Machine-learning estimates, not calculations

| compound | space group | case | functional | binding energy Eb for EF = Ev + Eg/2 (positive means attraction) [eV] |
|---|---|---|---|---|
| monoclinic hafnium oxide | P21/c | calcium replacing hafnium next to silicon replacing oxygen (CaHf–SiO) | ML-HSE06 hybrid DFT | 2.46 |